README: all listed values are machine-learned estimates of what the stated method would give and should not be cited as calculations or measurements. Some random noise has been added.

The entry for the Ti_i defect at the interface between TiPt₃ and Si(111) (remark: an idealized interface) records the ML-estimated DFT (r2SCAN) segregation energy (final minus initial energy as the dopant leaves the semiconductor interior for the best interface site) as -2.3 eV.
The segregation energy (negative when the best interface site is more stable than a site inside the semiconductor) for a substitutional Sb atom at an interface site in the Ta₂Si (CuAl2 type)/SiGe(100) stack (remark: an idealized interface), according to ML-estimated DFT (r2SCAN), is about -1.2 eV.
ML-estimated DFT (r2SCAN) interfacial segregation energy for one C atom in an interstitial position at the interface that Si(100) forms with Na (remark: an idealized interface): -1.6 eV.
For the bulk-to-interface segregation energy for substitutional Sn where TiSi meets SiGe(110) (remark: an idealized interface), the ML-estimated DFT (r2SCAN) value is about -0.5 eV.
We report the ML-estimated DFT (r2SCAN) best-site segregation energy for an extra Cu atom between lattice sites at the interface of Ge(110) with an overlayer of NiSi₂ (fluorite type) (remark: an idealized interface) as about -0.6 eV.
Evaluating the best-site segregation energy (interface minus semiconductor interior) for one B atom in an interstitial position at the interface that Si(100) forms with HfMo₂ (relaxed from COD 1522747) (remark: an idealized interface) with ML-estimated DFT (r2SCAN) gives -3.3 eV.
